Q: What does ML-r2SCAN+rVV10 with HSE06 band edges give for MgCl₂(0001) [P-3m1]/Hg₂GeO₄(100) [Pnma]?
A: The valence-band edge of MgCl₂ above that of Hg₂GeO₄ is -2.06 eV.

Task: estimate the ML-r2SCAN+U result for Ni₂Cu₅Zr₄Pr₂F₃₆ (space group C2/c).
Answer: E_f -3.22 eV per atom

Task: estimate the ML-r2SCAN meta-GGA result for Ga₄Ti₇O₂₀ (gallium titanium oxide) (space group C2/m) (remark: without LO-TO splitting).
Answer: top zone-centre optical mode 864 cm⁻¹

Task: estimate the ML-r2SCAN with hybrid band edges result for a-Hf₀.₈Ba₀.₂O₁.₈ on top of GaN (remark: a learned potential made the glass; this method failed a lab check).
Answer: conduction-band offset ΔE_c (Hf₀.₈Ba₀.₂O₁.₈ minus GaN) 1.99 eV

Task: estimate the ML-r2SCAN meta-GGA result for a CoSi₂/6H-SiC(0001) Schottky junction.
Answer: specific interfacial energy 1.74 J/m²

Q: What does ML-RPBE give for the (001) surface of Sn₃Sb₂ (tin antimonide) (space group P4/mmm)?
A: The RPBE-calculated adsorption energy E_ads for OH is 0.34 eV.

Q: What does ML-r2SCAN+rVV10 give for a Ni₃P(110) [I-4]/B₆P(10-11) [R-3m] junction (remark: this method failed a lab check)?
A: The work of separation is 2.99 J/m².

Q: What does ML-r2SCAN+rVV10 give for amorphous indium tin silicon oxide (Sn/(In+Sn+Si) = 0.27, Si/(In+Sn+Si) = 0.21) (remark: a learned potential made the glass)?
A: The elastic modulus (E) is 102 GPa.

Q: What does ML-r2SCAN meta-GGA give for intermetallic Sr₂NiRh (space group Amm2)?
A: The estimated energy gap is 0.00 eV.

Task: estimate the ML-HSE06 hybrid DFT result for Na₃Ca₂Cl₇ (sodium calcium chloride) (space group Cmc2₁).
Answer: estimated energy gap 6.73 eV

Q: What does ML-GGA-PBEsol give for HfScN (hafnium scandium nitride) (space group P4/nmm)?
A: The bulk modulus B is 147 GPa.

Q: What does ML-HSE06 hybrid DFT give for Cu₂ZrO₃ (copper zirconium oxide) (space group P1)?
A: The estimated energy gap is 2.05 eV.

Q: What does ML-r2SCAN meta-GGA give for the (001) surface of Ca2MgIrO6 (space group P21/c)?
A: The surface energy γ is 1.45 J/m².

Q: What does ML-r2SCAN+rVV10 give for a-Ti-Si-O (cation ratio Ti:Si = 85:15) (remark: a learned potential made the glass)?
A: The ΔE_f is -3.23 eV per atom.

Task: estimate the ML-r2SCAN+rVV10 result for the CrNpLiSeCl₇ (0001) surface (space group P3m1).
Answer: surface energy γ 0.11 J/m²

Q: What does ML-r2SCAN+rVV10 with HSE06 band edges give for ZnS(110) [F-43m]/SrZnO₂(001) [Pnma], coincidence cell 2?
A: The valence-band edge of ZnS above that of SrZnO₂ is 1.01 eV.